Estimates for ideal, clean interfaces

cubic Co2MnSi (111) on a cubic HoTl (111) substrate by ML-predicted r²SCAN+rVV10 -> W_sep 3.41 J m-2
Be (0001) on TiO2 (101) (rutile structure) by ML-predicted r²SCAN+rVV10 (remark: this method failed a lab check: a work of adhesion's change between two substrates) -> W_sep 1.67 J m-2
Pnnm CrB4(001) on Cmcm TaB(001) by ML-predicted r²SCAN+rVV10 -> W_sep 4.45 J m-2
trigonal Ti6O (0001) on a monoclinic Pd5B2 (201) substrate by ML-predicted r²SCAN+rVV10 -> W_sep 4.71 J m-2